Approximate values: calculated results with some random noise added.

For crystalline Ti3Zn on amorphous Al2O3 (remark: a learned potential made the glass), we find the approximate r²SCAN unrelaxed interfacial separation energy per unit area to be about 3.4 J/m^2.
We report the approximate r²SCAN unrelaxed interfacial separation energy per unit area for the Re/amorphous Al2O3 interface (remark: a learned potential made the glass) as 2.5 J/m^2.
Method: approximate r²SCAN+rVV10; property: unrelaxed separation energy per unit area; structure: monolayer InSe on PtTe; value: 0.1 J/m^2.
Our approximate r²SCAN+rVV10 estimate of the unrelaxed separation energy per unit area for a Nb(110) contact to single-layer SnSe (remark: the sheet didn't stay whole) is 4.04 J/m^2.
Method: approximate r²SCAN; property: unrelaxed interfacial separation energy per unit area; structure: the crystalline Pt3Ti/amorphous ZrO2 interface, with 7 O/nm² at the interface (remark: a learned potential made the glass); value: 4.91 J/m^2.
[approximate r²SCAN+rVV10] The unrelaxed separation energy per unit area for a HfN(100) contact to single-layer BiOI is 1.10 J/m^2.
Approximate r²SCAN puts the unrelaxed interfacial separation energy per unit area for largely disordered BeTa on amorphous HfSiO4 with 2 O/nm² between them (remark: a learned potential made the glass) at 2.64 J/m^2.
Result for the crystalline Sc/amorphous Al2O3 interface (remark: a learned potential made the glass), approximate r²SCAN level, unrelaxed interfacial separation energy per unit area: 5.1 J/m^2.
Within approximate r²SCAN, the unrelaxed interfacial separation energy per unit area for crystalline HfTaC2 on amorphous Al2O3 (remark: a learned potential made the glass) comes to about 1.08 J/m^2.
The approximate r²SCAN data give the unrelaxed interfacial separation energy per unit area for the crystalline MoNi/amorphous Al2O3 interface, with 2 O/nm² at the interface (remark: a learned potential made the glass) as 2.6 J/m^2.
